Surrogate-model predictions.

Q: What does ML-r2SCAN meta-GGA give for VIr6Al5 (space group Cmcm)?
A: The ω_p is 2.87 eV.

Q: What does ML-r2SCAN meta-GGA give for Pt15SiB16 (space group Cm, #8)?
A: The ω_p is 2.87 eV.

Q: What does ML-r2SCAN meta-GGA give for La2Rh5Ga (space group I4/mmm, #139)?
A: The ω_p is 3.59 eV.

Task: estimate the ML-r2SCAN meta-GGA result for Rh5ZnIn4 (space group P-3, #147).
Answer: ω_p 4.20 eV